CaTe(100) on a RuSb2(110) substrate by ML-r2SCAN+rVV10 (remark: this method failed a lab check) → ideal work of separation 0.46 J/m^2
hexagonal Co(0001) on a SrCaSn(100) substrate by ML-r2SCAN+rVV10 (remark: this method failed a lab check) → ideal work of separation 1.50 J/m^2
TaP(001) on a Ru(10-10) substrate, coincidence cell 2 by ML-r2SCAN+rVV10 (remark: this method failed a lab check) → ideal work of separation 5.74 J/m^2
cubic TaN(100) on a CdZnTe2(112) [zincblende (110)] substrate by ML-r2SCAN+rVV10 (remark: this method failed a lab check) → ideal work of separation 0.91 J/m^2
P4/nmm ZrSiSe(001) on P42/mnm MgSb2O6(001) by ML-r2SCAN+rVV10 (remark: this method failed a lab check) → ideal work of separation 0.73 J/m^2
PtSn(10-10) on an Ag(110) substrate, coincidence cell 2 by ML-r2SCAN+rVV10 (remark: this method failed a lab check) → ideal work of separation 1.86 J/m^2
DyH2(111) on a TiSi2(111) [Fddd] substrate by ML-r2SCAN+rVV10 (remark: this method failed a lab check) → ideal work of separation 1.79 J/m^2
P63/m Ca5P3O12F(0001) on Pmn21 Cu2HgSiSe4(010) by ML-r2SCAN+rVV10 (remark: this method failed a lab check) → ideal work of separation 0.40 J/m^2
Pm-3m TbZn(111) on R-3m RbNdSe2(0001) by ML-r2SCAN+rVV10 (remark: this method failed a lab check) → ideal work of separation 0.35 J/m^2
ThRh3(100) on a cubic HfO2(111) substrate by ML-r2SCAN+rVV10 (remark: this method failed a lab check) → ideal work of separation 1.76 J/m^2
Ni3Se2(10-11) on a Bi2MoO6(100) substrate by ML-r2SCAN+rVV10 (remark: this method failed a lab check) → ideal work of separation 0.63 J/m^2
Sr3As4(010) on a ZnGa2O4(100) substrate, coincidence cell 2 by ML-r2SCAN+rVV10 (remark: this method failed a lab check) → ideal work of separation 1.71 J/m^2
Pd(111) on a Mo3B2(201) substrate by ML-r2SCAN+rVV10 (remark: this method failed a lab check) → ideal work of separation 4.63 J/m^2
Pt(111) on a CaSe(100) substrate by ML-r2SCAN+rVV10 (remark: this method failed a lab check) → ideal work of separation 1.48 J/m^2
R-3c LaAlO3(01-12) on Pm-3m RbMnF3(100) by ML-r2SCAN+rVV10 (remark: this method failed a lab check) → ideal work of separation 1.64 J/m^2
ZnF2(101) on an YTaO4(001) substrate by ML-r2SCAN+rVV10 (remark: this method failed a lab check) → ideal work of separation 1.88 J/m^2